Surrogate-model predictions

ML-estimated HSE06 run on tetragonal GeO2, Na-P pair (Na_Ge–P_Ge) (remark: shallow levels aren't counted) finished: acceptor level (0/1−) above E_v = 1.14 eV
ML-estimated HSE06 run on beta-Si3N4, Ta-Zr pair (Ta_Si–Zr_Si) (remark: shallow levels aren't counted) finished: acceptor level (0/1−) above E_v = 3.99 eV
estimated HSE06 run on cubic diamond (C), As-O pair (As_C–O_i) (remark: shallow levels aren't counted) finished: transition level (1+/1−) above E_v = 2.69 eV
ML-predicted HSE06 run on wurtzite AlN [P63mc, #186], Ga-Na pair (Ga_Al–Na_Al) (remark: shallow levels aren't counted) finished: acceptor level (0/1−) above E_v = 1.2 eV
ML-estimated HSE06 run on bixbyite In2O3, Re-Cr pair (Re_In–Cr_i) (remark: shallow levels aren't counted) finished: transition level (4+/3+) above E_v = 1.3 eV
ML-predicted HSE06 run on monoclinic ZrO2 [P21/c], Mo on Zr's site next to Nb on Zr's site (remark: shallow levels aren't counted) finished: double donor level (2+/1+) above E_v = 3.09 eV
ML-estimated HSE06 run on monoclinic HfO2 [P21/c, #14], P-Zr pair (P_Hf–Zr_Hf) (remark: shallow levels aren't counted) finished: transition level (1+/1−) above E_v = 4.04 eV
ML-HSE06 run on sapphire (Al2O3), Fe-Ge pair (Fe_Al–Ge_Al) (remark: shallow levels aren't counted) finished: double donor level (2+/1+) above E_v = 0.65 eV